Surrogate-model predictions

bulk 2H-WSe2, F occupying one Se site paired with an extra Co atom between lattice sites at nearest-neighbour distance by surrogate HSE06 -> binding energy with pair and constituents neutral 0.78 eV
hexagonal La2O3, Sr replacing a La atom beside a F atom occupying an O site by ML-estimated HSE06 -> binding energy with pair and constituents neutral 4.8 eV
zinc-blende SiGe, complex of silver in place of one silicon atom and a chromium interstitial, an ordered alloy by ML-estimated HSE06 -> binding energy (positive if they attract) (Fermi level at the valence band's top) 0.92 eV
tetragonal ZrO2, +1 state of the interstitial K atom by surrogate r2SCAN -> migration barrier 1.55 eV
4H-SiC (P63mc), Ba_Si-C_i pair by surrogate HSE06 -> stabilization energy of the pair in Ba_Si(-2) + C_i(0) → Ba_Si–C_i(-2) 1.11 eV
rutile TiO2, Cl on O's site next to interstitial Cr by surrogate HSE06 (remark: shallow levels aren't counted) -> (+2/+1) level measured from the valence band maximum 2.96 eV
ZnO (P63mc), interstitial Au atom, q = +3, wurtzite by estimated r2SCAN -> rate-limiting migration barrier 1.27 eV
α-Al2O3, Mg on Al's site next to Mn on Al's site by ML-predicted HSE06 -> binding energy (Fermi level at mid-gap) -0.43 eV
diamond cubic Si (Fd-3m), Si at an interstitial site and the C-on-Si substitution side by side by ML-predicted HSE06 (remark: shallow levels aren't counted) -> 0/-1 thermodynamic level below the CBM 0.12 eV
ZnTe (F-43m), complex of In on the Zn sublattice and a single Mn atom replacing Zn at nearest-neighbour separation by ML-estimated HSE06 -> binding energy of the neutral pair 1.26 eV
monoclinic HfO2 (P21/c), single Mo atom replacing Hf adjacent to Si at a site normally held by Hf by ML-estimated HSE06 (remark: shallow levels aren't counted) -> ε(-2/-3) referenced to the valence band edge 5.36 eV
C (Fd-3m), 0 state of Fe on C moving with a neighbouring V_C, diamond-cubic by ML-estimated r2SCAN -> migration barrier 7.18 eV